| compound | symmetry | theory | mean longitudinal polar phonon [meV] |
|---|---|---|---|
| BaIr(SeO3)2I | Cmc21 | ML-r2SCAN | 32.4 |
| triclinic TiNa$_{2}$Si$_{6}$O$_{15}$ | P$\bar{1}$ | ML-r2SCAN | 74.4 |
| monoclinic Mg$_{3}$Sm$_{4}$La$_{2}$O$_{12}$ | C2/m | ML-r2SCAN+U | 58.3 |
| monoclinic InAsS | Cm | ML-r2SCAN+rVV10 and r2SCAN | 25.0 |
| monoclinic CuCsPS$_{3}$ | P2$_{1}$/c | ML-r2SCAN | 17.5 |
| Rb2Ba3Bi2Pb3O13 | Cm | ML-r2SCAN | 45.3 |
| rhombohedral YLiS$_{2}$ | R$\bar{3}$m | ML-r2SCAN | 44.3 |
| Mg2ZrSe4 | I4/mmm | ML-r2SCAN+rVV10 and r2SCAN | 27.8 |
| orthorhombic Zr$_{2}$N$_{2}$S | Immm | ML-r2SCAN | 67.8 |
| tetragonal Ru$_{2}$Ag$_{4}$OF$_{10}$ | I4/mmm | ML-r2SCAN+rVV10 and r2SCAN | 28.6 |
| monoclinic Pt$_{3}$Ca$_{2}$O$_{8}$ | C2/m | ML-r2SCAN | 56.5 |
| monoclinic Hg$_{2}$Zn$_{3}$MgS$_{6}$ | P2/c | ML-r2SCAN | 26.7 |
| Na5Li5Ta2O10 | C2/c | ML-r2SCAN | 66.0 |
| LiGaGe | F-43m | ML-r2SCAN | 33.0 |
| Li10Al14O25Cl2 | F23 | ML-r2SCAN | 88.7 |
| ScBiSe3 | R3m | ML-r2SCAN+rVV10 and r2SCAN | 22.9 |